Surrogate-model predictions

surrogate r²SCAN+rVV10 run on orthorhombic Ni3B (010)/hexagonal NbB2 (0001) finished: ideal work of separation (W_sep) = 5.68 J/m²
surrogate r²SCAN+rVV10 run on fcc Cu (110)/face-centered cubic Pb (111) finished: ideal work of separation (W_sep) = 1.95 J/m²
surrogate r²SCAN+rVV10 run on film of Pb (001) on ZnWO4 (010) (wolframite type) (remark: this method failed a lab check: a work of adhesion's change between two substrates) finished: separation work = 0.43 J/m²
surrogate r²SCAN+rVV10 run on film of CuZn (110) on YF3 (001) (β-YF3 type) (remark: this method failed a lab check: a work of adhesion's change between two substrates) finished: separation work = 0.57 J/m²